Estimated by a model fitted to DFT

ML-predicted r2SCAN+rVV10 gives monoclinic Pt₅Se₄(001) deposited on cubic GaP(110) (remark: this method failed a lab check: work of separation) a work of separation of 0.91 J/m². ML-predicted r2SCAN+rVV10 gives tetragonal Hf₅Te₄(100) deposited on rhombohedral Sb(0001) a work of separation of 0.39 J/m². ML-predicted r2SCAN+rVV10 predicts that Pb(111) bonded to Sr-terminated SrMoO₃(001) (remark: this method has passed no lab check, and failed one on pairs that react) has a work of separation of 0.73 J/m². ML-predicted r2SCAN+rVV10 predicts that hexagonal Ru(0001) deposited on CsCl-type TbMg(110) has a work of separation of 3.61 J/m². ML-predicted r2SCAN+rVV10 gives cubic ScPdSb(110) deposited on orthorhombic Sc₂S₃(001) a work of separation of 1.06 J/m². ML-predicted r2SCAN+rVV10 predicts that Cu3Au-type HfIr₃(100) deposited on body-centered cubic V(110) has a work of separation of 6.58 J/m². ML-predicted r2SCAN+rVV10 gives orthorhombic V₃B₄(001) deposited on hexagonal AuSn(0001) a work of separation of 3.35 J/m². ML-predicted r2SCAN+rVV10 gives P63mc MoN(11-20) on Fdd2 PtF4(100) (remark: this method failed a lab check: work of separation) a work of separation of 3.67 J/m².